Compound, Space group, Case, Theory, Ionization potential [eV]
CaHgGe2H8, I-4m2, (100) surface, ML-r2SCAN meta-GGA, 5.7